Approximate values from a learned model for known or invented materials (not calculations):

Calculations on PtBa₂F(0001) surface (space group R3m) with ML-RPBE yield an energy of sulfur adsorption with the revised Perdew–Burke–Ernzerhof (RPBE) functional of -1.99 eV.
Calculations on the (11-20) surface of Be12SiB6 (space group P3m1) with ML-r²SCAN yield an OOH adsorption energy (r2SCAN) of 2.14 eV.
Calculations on Bi₂K(210) surface (space group Fd-3m) with ML-r²SCAN yield a hydrogen adsorption energy calculated with the r²SCAN functional of 0.31 eV.
Calculations on ordered Sn₀.₇₅Ge₀.₂₅(100) surface (space group P-4m2) with an ML model of the study of adsorption in HSE06 (starting from r²SCAN+rVV10's structures) yield a CO adsorption energy (HSE06) of -0.38 eV.
With an ML model of the study of adsorption in HSE06+D4 (starting from r²SCAN's structures), we obtain for FePdAc(110) surface (space group P2₁3) a H* adsorption energy ΔE_ads (hybrid DFT, HSE06+D4) of -0.77 eV.
With an ML model of the study of adsorption in HSE06 (starting from r²SCAN's structures), we obtain for MgSc₂Y(001) surface (space group P4mm) a HSE06 ΔE_ads(F) of -2.89 eV.
With ML-RPBE, we obtain for Sn₂Sc₄Ca(100) surface (space group I4/mcm) an energy of carbon adsorption with the revised Perdew–Burke–Ernzerhof (RPBE) functional of 0.74 eV.
With ML-RPBE, we obtain for Re₄As₅Se₄(100) surface (space group F-43m) an energy of nitrogen adsorption with the revised Perdew–Burke–Ernzerhof (RPBE) functional of 1.25 eV.
Calculations on Rh₃ZnSi₈(0001) surface (space group P-3m1) with ML-r²SCAN yield a carbon adsorption energy calculated with the r²SCAN functional of 3.66 eV.
With ML-RPBE, we obtain for IrNiBa₂(10-11) surface (space group R3m) an energy of chlorine adsorption with the revised Perdew–Burke–Ernzerhof (RPBE) functional of -2.49 eV.
Calculations on the (001) surface of Co4Pt (space group I4/m) with an ML model of the study of adsorption in HSE06 (starting from r²SCAN's structures) yield a HSE06 ΔE_ads(N) of -0.23 eV.
Calculations on PbMn₈In₄(100) surface (space group I4/mmm) with ML-r²SCAN yield a CO adsorption energy (r2SCAN) of -1.58 eV.
With an ML model of the study of adsorption in HSE06 (starting from r²SCAN's structures), we obtain for the (010) surface of VSi2O7 (space group Fdd2) a H₂O adsorption energy (HSE06) of -1.43 eV.
With ML-RPBE, we obtain for Co₃Cr₁₉B₅(110) surface (space group Pnma) an energy of hydrogen adsorption with the revised Perdew–Burke–Ernzerhof (RPBE) functional of -0.83 eV.
With ML-RPBE, we obtain for PdRhCa₆(100) surface (space group C2/m) an energy of nitrogen adsorption with the revised Perdew–Burke–Ernzerhof (RPBE) functional of -0.80 eV.
Calculations on FeK₅Sb₃(0001) surface (space group P6₃/mcm) with ML-r²SCAN yield an oxygen adsorption energy calculated with the r²SCAN functional of -0.02 eV.
With ML-RPBE, we obtain for BaCa₄LaGe₂Rh₂(201) surface (space group C2/m) an energy of nitrogen adsorption with the revised Perdew–Burke–Ernzerhof (RPBE) functional of -0.82 eV.
With an ML model of the study of adsorption in HSE06+D4 (starting from r²SCAN's structures), we obtain for the (03-1) surface of Ga2Si4MoRh5Au (space group P-1) an O* adsorption energy ΔE_ads (hybrid DFT, HSE06+D4) of -0.59 eV.
Calculations on CoYSi₂(010) surface (space group Pbcm) with ML-RPBE yield an energy of nitrogen adsorption with the revised Perdew–Burke–Ernzerhof (RPBE) functional of -0.89 eV.
Calculations on GaAcTe₃(010) surface (space group Cmc2₁) with ML-RPBE yield an energy of hydrogen adsorption with the revised Perdew–Burke–Ernzerhof (RPBE) functional of 1.22 eV.
With ML-RPBE, we obtain for the (001) surface of Nb5Ga2P (space group I4/mcm) an energy of hydrogen adsorption with the revised Perdew–Burke–Ernzerhof (RPBE) functional of -0.93 eV.
Calculations on Sn₄Pd₁₅Sb(100) surface (space group P4/mmm) with an ML model of the study of adsorption in HSE06 (starting from r²SCAN's structures) yield a HSE06 ΔE_ads(H) of -0.59 eV.
With ML-RPBE, we obtain for FeSi₂(001) surface (space group Fddd) an energy of hydrogen adsorption with the revised Perdew–Burke–Ernzerhof (RPBE) functional of -0.15 eV.
Calculations on Ru₂LaB₂(0001) surface (space group P-3m1) with an ML model of the study of adsorption in HSE06 (starting from r²SCAN's structures) yield a HSE06 ΔE_ads(H) of -0.83 eV.
Calculations on GaZr₃CN(0001) surface (space group P-3m1) with ML-r²SCAN yield a nitrogen adsorption energy calculated with the r²SCAN functional of -2.94 eV.
Calculations on Hg₂CdY₂Te₄(11-20) surface (space group P3m1) with ML-BEEF-vdW, on RPBE's structures yield a ΔE_ads of H* (DFT, BEEF-vdW) of 0.35 eV.
Calculations on Al₂Zn₉Sc₃(110) surface (space group Immm) with ML-RPBE yield a RPBE-calculated adsorption energy E_ads for OH of -1.36 eV.
Calculations on the (0001) surface of PrAuGa2 (space group R-3m) with ML-r²SCAN yield a carbon adsorption energy calculated with the r²SCAN functional of 2.74 eV.
With ML-r²SCAN, we obtain for GaPd₂Mo₃(11-20) surface (space group P-3m1) a H₂O adsorption energy (r2SCAN) of -0.73 eV.
With ML-BEEF-vdW, on RPBE's structures, we obtain for Zn₃Ir₄Cu₄Pt₂₀Pd₁₁(10-3) surface (space group C2/m) a ΔE_ads of O* (DFT, BEEF-vdW) of 0.64 eV.
Calculations on the (203) surface of TiAu (space group P4/nmm) with ML-r²SCAN yield a hydrogen adsorption energy calculated with the r²SCAN functional of -0.80 eV.
With an ML model of the study of adsorption in HSE06 (starting from r²SCAN's structures), we obtain for CBi(10-2) surface (space group P2₁/c) a CO adsorption energy (HSE06) of -0.16 eV.